{"compound": "ordered Mg₁.₂Zn₀.₈NbInN₄", "space_group": "Pnma", "method": "ML-DFT (r2SCAN)", "electron effective mass m* [m_0]": 0.6}
{"compound": "N in Ir at 750 K", "method": "ML-DFT (r2SCAN)", "intergranular segregation free energy [eV]": -1.1}